These calculated values have been blurred a little, so none is exact.

This section concerns a Tm(0001)/cubic ZrO2(111) stack (remark: this method failed a lab check: work of separation), whose work of separation in approximate r2SCAN+rVV10 is about 2.1 J/m².
Note that the approximate r2SCAN+rVV10 work of separation for a NdTe(100)/LaPt2(100) stack is about 2.04 J/m².
If approximate r2SCAN+rVV10 is used for an In(101)/AgCoO2(0001) stack (remark: this method failed a lab check: work of separation), the resulting work of separation is 2.56 J/m².
The approximate r2SCAN+rVV10 data give the work of separation for an Au(111)/WO2(100) (tugarinovite structure) stack as 1.51 J/m².
We report the approximate r2SCAN+rVV10 work of separation for a CoAl(110)/FePd(001) stack as about 4.72 J/m².
Next is a Cd2GeAs4(001)/SrCeN2(10-14) stack, where approximate r2SCAN+rVV10 puts the work of separation at 0.80 J/m².
We report the approximate r2SCAN+rVV10 work of separation for a Cd(0001)/HfSiO4(100) (zircon structure) stack (remark: this method failed a lab check: a work of adhesion's change between two substrates) as 0.98 J/m².
We report the approximate r2SCAN+rVV10 work of separation for a PbS(110)/ScNbO4(110) stack as about 0.43 J/m².
Our approximate r2SCAN+rVV10 estimate of the work of separation for a Mo2N(001)/Zr2Ni(101) stack is about 2.7 J/m².
Within the approximate r2SCAN+rVV10 approximation, the work of separation for a Mo3Al2C(100)/TaB2(10-12) stack takes the value 4.8 J/m².
Our approximate r2SCAN+rVV10 estimate of the work of separation for a PdS(001)/cubic PbTiO3(100) stack is about 0.90 J/m².
Within approximate r2SCAN+rVV10, the work of separation for P-421c Pd4S(110) on F-43m AlSb(110) (remark: this method failed a lab check: work of separation) comes to about 2.82 J/m².
Turning to a VB(010)/cubic CdSe(110) stack (remark: this method failed a lab check: work of separation), the approximate r2SCAN+rVV10 work of separation amounts to 1.90 J/m².
We consider Cmcm TiSi2(010) on R-3m Ge4As2Te7(0001) (remark: this method failed a lab check: work of separation), for which the approximate r2SCAN+rVV10 work of separation is 1.1 J/m².
